Calculated results with some random noise added

Within approximate HSE06, a complex of O replacing a C atom and Si substituting for C in 4H-SiC is found to have a binding energy (positive if they attract) (Fermi level at mid-gap) of -0.07 eV. Within approximate HSE06, substitutional N on the O site directly beside a single Ga atom replacing Si in α-quartz SiO2 [P3221] is found to have a 0/-1 level relative to the VBM of 3 eV. A nearest-neighbor pair of Si on the Hf site and F substituting for O in polar orthorhombic HfO2 [Pca21] was studied in approximate HSE06, where its energy gain upon F_O(+1) + Si_Hf(-2) → F_O–Si_Hf(-1) equals 0.98 eV. W on Hf's site in Hf0.5Zr0.5O2 in hafnia's polar orthorhombic form, with Hf and Zr in alternate (001) planes was studied in approximate HSE06 (remark: some electrons of W_Hf(-4) may be the host's own; some electrons of W_Hf(-6) may be the host's own; W_Hf(-6) may not be converged; the host may rearrange around W_Hf(-6)), where its transition level above valence band (-4/-6) equals 5.45 eV. A nearest-neighbor pair of Zn at a Ga site and Li on the Ga site in wurtzite GaN [P63mc] was studied in approximate HSE06, where its charge-conserving binding energy for Li_Ga(0) + Zn_Ga(-1) → Li_Ga–Zn_Ga(-1) equals 0.44 eV. Sn on In's site next to a vacancy of In in bixbyite In2O3 [Ia-3] was studied in approximate HSE06 (remark: the host may rearrange around Sn_In–v_In(+1)), where its CBM-referenced depth of ε(+1/-2) equals 0.82 eV. Within approximate HSE06, Hf at a site normally held by Ga adjacent to a single O interstitial in β-Ga2O3 is found to have a transition level above valence band (+2/+1) of 0.92 eV. A nearest-neighbor pair of the gallium vacancy and indium in place of one gallium atom in zinc-blende GaAs was studied in approximate HSE06 (remark: In_Ga–v_Ga can rearrange into a lower defect), where its position of the -1/-2 level above the VBM equals 0.24 eV.